Machine-learning estimates, not calculations

Ca(100) [Fm3̄m]/LaSe(100) [Fm3̄m] stack by ML-predicted r²SCAN+rVV10 → work of interfacial separation 0.73 J/m^2